Surrogate-model predictions for possibly hypothetical materials.

formula  symmetry  system  theory  remark  defect formation energy at the valence band maximum (q = -1) [eV]
Zn2SiTe4  I-4  Te vacancy, in the growth that favours it most  ML-r2SCAN with HSE06 band edges  further charges may be stable  3.47
ScNbO4  Pnc2  Ti on Nb's site, in the growth that favours it most  ML-r2SCAN with HSE06 band edges  further charges may be stable  2.23
MgGeP2  I-42d  Al incorporated on the Ge sublattice, in the growth that favours it most  ML-r2SCAN with HSE06 band edges  further charges may be stable  1.50
Al4C2SeS  I-4  N incorporated on the S sublattice, in the growth that favours it most  ML-r2SCAN with HSE06 band edges  further charges may be stable  3.60
AuPS4  P-1  F on S's site, in the growth that favours it most  ML-r2SCAN+rVV10 with HSE06 band edges  further charges may be stable  2.53
SP2  Pbam  Se incorporated on the P sublattice, in the growth that favours it most  ML-r2SCAN+rVV10 with HSE06 band edges  further charges may be stable  2.33
BiOCl  P4/nmm  S incorporated on the Cl sublattice, in the growth that favours it most  ML-r2SCAN+rVV10 with HSE06 band edges  further charges may be stable  2.70
Sr2GeO4  P2_1/c  As incorporated on the Ge sublattice, in the growth that favours it most  ML-r2SCAN with HSE06 band edges  further charges may be stable  4.91
ZnHg2MgTe4  I-4  Mg vacancy, in the growth that favours it most  ML-r2SCAN+rVV10 with HSE06 band edges  further charges may be stable  1.77
BaSi6OCl8  Imm2  Ba vacancy, in the growth that favours it most  ML-r2SCAN with HSE06 band edges  further charges may be stable  2.75
CuMgP  P4/nmm  Al incorporated on the Mg sublattice, in the growth that favours it most  ML-r2SCAN with HSE06 band edges  further charges may be stable  2.63
AlGaAs2  R3m  Te incorporated on the As sublattice, in the growth that favours it most  ML-r2SCAN with HSE06 band edges  further charges may be stable  3.64
Ga4SeS7  Pc  S on the Se site, in the growth that favours it most  ML-r2SCAN with HSE06 band edges  further charges may be stable  2.51
y-Y2Si2O7  -  As incorporated on the Si sublattice, in the growth that favours it most  ML-r2SCAN with HSE06 band edges  further charges may be stable  5.15
CdCu2GeS4  Pmn2_1  interstitial H atom, in the growth that favours it most  ML-r2SCAN with HSE06 band edges  further charges may be stable  3.27
MnP4  P-1  Se on P's site, in the growth that favours it most  ML-r2SCAN with HSE06 band edges  further charges may be stable  3.25
Zn3Be35Mg2Te40  F-43m  Be on the Te site, in the growth that favours it most  ML-r2SCAN+rVV10 with HSE06 band edges  further charges may be stable  4.81
Cu2Ga2Se3S  C2  interstitial H, in the growth that favours it most  ML-r2SCAN with HSE06 band edges  further charges may be stable  3.14
IrPS  P2_13  F incorporated on the S sublattice, in the growth that favours it most  ML-r2SCAN with HSE06 band edges  further charges may be stable  4.77
HgCd2GeO4  Pmn2_1  Li incorporated on the Hg sublattice, in the growth that favours it most  ML-r2SCAN with HSE06 band edges  further charges may be stable  1.99
MgBeSn2As4  I-4  interstitial H, in the growth that favours it most  ML-r2SCAN+rVV10 with HSE06 band edges  further charges may be stable  2.79
SrB4O7  P-43m  Si on B's site, in the growth that favours it most  ML-r2SCAN with HSE06 band edges  further charges may be stable  10.36
Ba2MgBiSb  Cmc21  interstitial H, in the growth that favours it most  ML-r2SCAN+rVV10 with HSE06 band edges  further charges may be stable  1.64
AlTaO4  C2/m  Cl on O's site, in the growth that favours it most  ML-r2SCAN with HSE06 band edges  further charges may be stable  8.40